{"compound": "melt-quenched amorphous Al-Si-Hf-O-N (cation ratio Al:Si:Hf = 45:44:11, N/(N+O) = 0.5)", "method": "ML-DFT (r2SCAN)", "remark": "a learned potential made the glass", "static relative permittivity": 9.8}